| Crystal | Functional | Remark | Conduction band offset (CBO, barrier for electrons) [eV] |
|---|---|---|---|
| amorphous Si0.9Ta0.1O1.76N0.2 on SiGe | ML-r2SCAN with hybrid band edges | a learned potential made the glass; this method failed a lab check | 2.7 |
| amorphous La0.6Zr0.4O1.24N0.31/GaN stack | ML-r2SCAN with hybrid band edges | a learned potential made the glass; this method failed a lab check | 1.3 |
| amorphous Zn0.9Si0.1O1.1/1L-WS2 stack | ML-r2SCAN with hybrid band edges | a learned potential made the glass; this method failed a lab check | 0.4 |
| amorphous Ga0.6La0.4O1.29N0.14 on GaN | ML-r2SCAN with hybrid band edges | a learned potential made the glass; this method failed a lab check | 1.1 |
| amorphous TixSi1−xO2 (x = 0.8)/GaN stack | ML-r2SCAN with hybrid band edges | a learned potential made the glass; this method failed a lab check | 1.0 |
| amorphous Zn0.6Si0.4O1.4/GaN stack | ML-r2SCAN with hybrid band edges | a learned potential made the glass; this method failed a lab check | 1.4 |
| amorphous Ga2Zn2O5 on 4H-SiC | ML-r2SCAN with hybrid band edges | a learned potential made the glass; this method failed a lab check | -1.4 |
| amorphous Hf0.6Y0.4O1.8/1L-WSe2 stack | ML-r2SCAN with hybrid band edges | a learned potential made the glass; this method failed a lab check | 2.1 |
| amorphous Nb0.9Al0.1O2.4 on Si | ML-r2SCAN with hybrid band edges | a learned potential made the glass; this method failed a lab check | 0.2 |
| amorphous Ca0.7Nb0.3O1.45/GaN stack | ML-r2SCAN with hybrid band edges | a learned potential made the glass; this method failed a lab check | 1.4 |
| amorphous P0.7Hf0.3O2.35/InGaAs2 stack | ML-r2SCAN with hybrid band edges | a learned potential made the glass; this method failed a lab check | 4.6 |
| amorphous Zr0.8Al0.2O1.9/Ga2AsSb stack | ML-r2SCAN with hybrid band edges | a learned potential made the glass; this method failed a lab check | 2.1 |
| amorphous In0.7Ti0.3O1.65/InGaAs2 stack | ML-r2SCAN with hybrid band edges | a learned potential made the glass; this method failed a lab check | 0.5 |
| amorphous La0.9Ca0.1O1.45/4H-SiC stack | ML-r2SCAN with hybrid band edges | a learned potential made the glass; this method failed a lab check | -0.1 |
| amorphous CaPdO3/4H-SiC stack | ML-r2SCAN with hybrid band edges | a learned potential made the glass; this method failed a lab check | -0.4 |
| amorphous La0.8Si0.2O0.64N0.64/GaN stack | ML-r2SCAN with hybrid band edges | a learned potential made the glass; this method failed a lab check | 0.8 |